crystal & space group & case & theory & remark & result \\
\hline
WSb & Pnma & (201) surface plane & ML-r2SCAN meta-GGA & - & electron work function 4.51 eV \\
Ba9La6Mg4Zn6Sn6 & P21/m & - & ML-r2SCAN meta-GGA & - & rigidity modulus 18.2 GPa \\
Al & Fm-3m & dilute Ag impurity & ML-r2SCAN meta-GGA & - & solution energy referenced to the solute's elemental chemical potential 0.21 eV \\
crystalline PdN electrode on ZrO2, with 2 O/nm² at the interface & - & - & ML-r2SCAN meta-GGA & a learned potential made the glass & unrelaxed work of adhesion 2.46 J/m2 \\
ScRhPdSn & F-43m & - & ML-r2SCAN meta-GGA & - & estimated VBM–CBM gap 0.00 eV \\
Mo2IrB6 & Cmcm & - & ML-r2SCAN meta-GGA & - & E_form -0.37 eV/atom \\
LaAuI2 & C2/m & - & ML-r2SCAN meta-GGA & - & low-frequency dielectric constant 10.6 \\
In6TeO12 & R-3 & Y on In's site & ML-r2SCAN with HSE06 band edges & further charges may be stable & trap level Et − Ev (+1/0) 0.63 eV \\
RbNi2S3 & R-3m & S vacancy & ML-HSE06 hybrid DFT & further charges may be stable & acceptor ionization energy (0/-1) 1.46 eV \\
monolayer WSSe (Se side down) on Al(110) & - & - & ML-r2SCAN+rVV10 with HSE06 band edges & this method failed a lab check & Schottky barrier height for electrons 0.69 eV \\
NbAsO5 & P4/nmm & - & ML-r2SCAN meta-GGA & - & bulk modulus K 127 GPa \\
a-Sb26Si24Te28Se22 & - & - & an ML model of a learned potential & - & mass per unit volume 4.56 g/cm3 \\
Ac2ZnPtO6 & P21/c & - & ML-HSE06 hybrid DFT & - & clamped-ion dielectric permittivity ε(∞) 5.04 \\
Fe32Zr29Si31Y8 metallic glass & - & - & ML-r2SCAN meta-GGA & a learned potential made the glass & density (d) 5.90 g/cm3 \\
Pm-3m ZrRu(110) on I-42d CuBS2(110) & - & - & ML-r2SCAN+rVV10 & this method failed a lab check & work of separation 2.31 J/m2 \\
GdCeO4 & P21/c & (001) surface, from the bulk band edges & ML-HSE06 hybrid DFT & - & ionization potential (IP) 6.64 eV \\